{"compound": "CH3PuO7Se", "space_group": "P41", "method": "ML-r2SCAN+U", "separation of the two highest valence bands in the VBM spin channel [eV]": 0.002}
{"compound": "Pm-3m SrMg(110) on Fm-3m ZrO2(110)", "method": "ML-r2SCAN+rVV10", "minimum distance across the interface d_min [Å]": 2.03}